Estimates for ideal, clean interfaces

surrogate r2SCAN+rVV10 gives the MoSi2(001)/BeAl2O4(010) interface (remark: this method failed a lab check: work of separation) a work of separation (WoS) of 1.63 J/m2.

surrogate r2SCAN+rVV10 predicts that the Pb2OClF(001)/TlAsS2(001) interface has a work of separation (WoS) of 0.28 J/m2.

surrogate r2SCAN+rVV10 gives the In(101)/KCl(100) interface (remark: this method failed a lab check: work of separation) a work of separation (WoS) of 0.24 J/m2.

surrogate r2SCAN+rVV10 gives the Al(111)/ZnAl2O4(001) interface (remark: this method failed a lab check: a work of adhesion's change between two substrates) an interfacial cleavage energy of 0.96 J/m2.

surrogate r2SCAN+rVV10 gives F-43m GaP(110) on I-42d AgAlS2(110) a work of separation (WoS) of 0.73 J/m2.

surrogate r2SCAN+rVV10 predicts that the PdGa(110)/In(101) interface has a work of separation (WoS) of 2.17 J/m2.

surrogate r2SCAN+rVV10 gives the Sb(0001)/NbB(111) interface (remark: this method has passed no lab check, and failed one on pairs that react) an interfacial cleavage energy of 1.48 J/m2.

surrogate r2SCAN+rVV10 gives the ScB12(110)/ThRh3(111) interface a work of separation (WoS) of 4.19 J/m2.